Estimated by a model fitted to DFT

Calculations on the Nb_Si-O_N complex in beta-Si3N4 in P63/m with estimated HSE06 (remark: shallow levels aren't counted) yield a transition level above valence band (-3/-4) of 5.51 eV.

With surrogate HSE06, we obtain for the C_S-Na_Zn complex in zinc-blende ZnS in F-43m a pair binding energy (C_S(-1) + Na_Zn(-1) → C_S–Na_Zn(-2)) of -0.08 eV.

With ML-predicted HSE06, we obtain for one Mg atom in place of a host Ga atom adjacent to Mn substituting for Ga in β-Ga2O3 (remark: shallow levels aren't counted) a transition level below conduction band (-1/-2) of 0.89 eV.

Calculations on a Ca_Sr substitution paired with rhenium on the strontium site in antiferrodistortive SrTiO3 with ML-predicted HSE06 yield an equilibrium binding energy at the conduction band's bottom of -0.09 eV.

With estimated HSE06, we obtain for C substituting Se and migrating via a Se vacancy in charge state -2 in zinc-blende ZnSe an activation energy for migration of 2.36 eV.

With ML-HSE06, we obtain for diffusing Bi interstitials with charge 0 in wurtzite AlN a migration barrier of 1.36 eV.

Calculations on the Ag_In-Na_i pair in In0.5Ga0.5As, with In and Ga in alternate (001) planes (the real alloy is mostly random) with ML-predicted HSE06 (remark: shallow levels aren't counted) yield a location of ε(0/-1) above the valence band edge of 0.06 eV.

Calculations on As on O's site next to B on Sn's site in litharge-type SnO with ML-estimated HSE06 (remark: shallow levels aren't counted) yield a +1/0 ionization level above the VBM of 0.08 eV.